Approximate values from a learned model for materials that may not exist (not calculations):

Formula	Space group	Case	Functional	Specific surface energy [J m-2]
LaRh2Bi2	P21/m	(100) surface	ML-r2SCAN+rVV10	0.9
In10Ag3Te10S6	I-42d, tetragonal	(102) surface	ML-r2SCAN meta-GGA	0.3